These calculated values have been blurred a little, so none is exact.

Approximate DFT-r2SCAN | substitutional In on Ge or Si sites at the Si0.5Ge0.5/Ge(001) interface (1.55×10¹⁴ per cm²) (remark: the alloy is an ordered stand-in) | dopant energy difference (Si0.5Ge0.5 interior minus Ge interior) | 0.3 eV
If approximate DFT-r2SCAN is used for the Si0.5Ge0.5/Si(111) heterojunction with Al on an interfacial Ge or Si site (1.95×10¹⁴ per cm²) (remark: the alloy is an ordered stand-in), the resulting dopant energy difference (Si0.5Ge0.5 interior minus Si interior) is about -0.25 eV.
The approximate DFT-r2SCAN value of the partitioning energy (bulk AlN minus bulk GaN) for AlN on GaN(0001) with H incorporated interstitially at the interface (2.85×10¹⁴ per cm²) is -0.1 eV.
Within approximate DFT-HSE06, the dopant energy difference (Si0.5Ge0.5 interior minus Si interior) for Ga in place of Ge or Si at the interface of Si0.5Ge0.5 on Si(111) (1.95×10¹⁴ per cm²) (remark: the alloy is an ordered stand-in) comes to -0.3 eV.
At the approximate DFT-HSE06 level, the partitioning energy (bulk In0.25Ga0.75As minus bulk GaAs) for tin sitting on gallium or indium sites where the In0.25Ga0.75As layer meets the underlying GaAs(001) (1.56×10¹⁴ per cm²) is -0.16 eV.
If you need the partitioning energy (bulk In0.5Al0.5As minus bulk InP) for Te in place of As or P at the interface of In0.5Al0.5As on InP(001) (1.43×10¹⁴ per cm²), approximate DFT-HSE06 gives about 0.1 eV.
Property: partitioning energy (bulk In0.5Al0.5As minus bulk In0.5Ga0.5As); system: B in place of Al, Ga or In at the interface of In0.5Al0.5As on In0.5Ga0.5As(001) (1.44×10¹⁴ per cm²); approximate DFT-r2SCAN value: 0.10 eV.
Next is B in place of Al, Ga or In at the interface of In0.5Al0.5As on In0.5Ga0.5As(001) (1.44×10¹⁴ per cm²), where approximate DFT-HSE06 puts the partitioning energy (bulk In0.5Al0.5As minus bulk In0.5Ga0.5As) at 0.05 eV.
The predicted partitioning energy (bulk In0.25Ga0.75As minus bulk GaAs) for Be in place of Ga or In at the interface of In0.25Ga0.75As on GaAs(001) (1.56×10¹⁴ per cm²), using approximate DFT-HSE06, is about -0.21 eV.
When H as an interstitial at the interface of GaP on Si(001) (1.69×10¹⁴ per cm²) is treated with approximate DFT-r2SCAN, the dopant energy difference (GaP interior minus Si interior) is 0.3 eV.
Approximate DFT-HSE06 | interfacial N-site O in the Al0.25Ga0.75N/GaN(0001) heterostructure (2.85×10¹⁴ per cm²) | partitioning energy (bulk Al0.25Ga0.75N minus bulk GaN) | -0.14 eV
